Within ML-r²SCAN, without spin-orbit coupling, over all directions, tetragonal In₂GeSe (space group I-42d, no. 122) is found to have a CBM effective mass of 0.050 mₑ.
tetragonal Zn₂SiS₄ (space group P-42m, no. 111) was studied in ML-r²SCAN, where its CBM effective mass equals 0.38 mₑ.
cubic ScLiRb₂Br₆ (space group Fm-3m, no. 225) was studied in ML-r²SCAN+rVV10, where its CBM effective mass equals 3.2 mₑ.
Within ML-r²SCAN+rVV10, AcLa3Mg2I4N4 (space group P2/c) is found to have a CBM effective mass of 0.97 mₑ.
Within ML-r²SCAN+U, triclinic Pt₃Hg₂Zn₅Ti₁₀O₃₀ (space group P-1, no. 2) is found to have a CBM effective mass of 2.60 mₑ.
Within ML-r²SCAN+rVV10, monoclinic Hg₃Li₃Rb₄Cs₂Br₁₅ (space group Pc, no. 7) is found to have a CBM effective mass of 0.59 mₑ.
Within ML-r²SCAN, monoclinic LaLiP₂O₇ (space group C2, no. 5) is found to have a CBM effective mass of 11.3 mₑ.
monoclinic CuSr₂Li₃Si₂O₈ (space group Pc, no. 7) was studied in ML-r²SCAN, where its CBM effective mass equals 0.60 mₑ.
hexagonal In₃BC₃ (space group P6₃cm, no. 185) was studied in ML-r²SCAN, where its CBM effective mass equals 0.231 mₑ.
Within ML-r²SCAN+rVV10, RbAgCl2 (space group Cmcm) is found to have a CBM effective mass of 0.42 mₑ.
Within ML-r²SCAN, Ca4DyO(BO3)3 (space group Cm) is found to have a CBM effective mass of 0.64 mₑ.
Within ML-r²SCAN+rVV10, orthorhombic Bi₂Sr₅Sb₂ (space group Cmce, no. 64) is found to have a CBM effective mass of 0.81 mₑ.
Within ML-r²SCAN, monoclinic W₈CuIn₅O₃₂ (space group C2, no. 5) is found to have a CBM effective mass of 2.8 mₑ.
triclinic MoH₃₃C₃₂N₅ClO₇ (space group P-1, no. 2) was studied in ML-r²SCAN+rVV10, where its CBM effective mass equals 12.9 mₑ.
Within ML-r²SCAN, monoclinic V₃NbTi₃Ta₂O₁₈ (space group P2, no. 3) is found to have a CBM effective mass of 5.3 mₑ.
Within ML-r²SCAN+rVV10, orthorhombic BiCaS₂Cl (space group Pnma, no. 62) is found to have a CBM effective mass of 0.50 mₑ.
hexagonal NaEr₁₂Si₄Ag₃S₂₈ (space group P6₃, no. 173) was studied in ML-r²SCAN, where its CBM effective mass equals 1.28 mₑ.
orthorhombic RbBeAsO₄·6H₂O (space group Pmn2₁, no. 31) was studied in ML-r²SCAN+rVV10, where its CBM effective mass equals 0.54 mₑ.
hydrochlorothiazide form I (C₇H₈ClN₃O₄S₂) was studied in ML-r²SCAN+rVV10, where its CBM effective mass equals 8.3 mₑ.
Within ML-r²SCAN+U, monoclinic VCaSiO₄F (space group C2/c, no. 15) is found to have a CBM effective mass of 7.1 mₑ.
Within ML-r²SCAN, orthorhombic Sr₅As₂S₂ (space group Pnma, no. 62) is found to have a CBM effective mass of 0.32 mₑ.
Within ML-HSE06 with spin-orbit coupling where it matters, over all directions, Ag2SiTe2Se (space group Cmc21) is found to have a CBM effective mass of 0.158 mₑ.
Within ML-r²SCAN+rVV10, Ag2CuAsS4 (space group Pc) is found to have a CBM effective mass of 0.167 mₑ.
Sc2(TiN2)3 (space group R-3c) was studied in ML-r²SCAN, where its CBM effective mass equals 0.75 mₑ.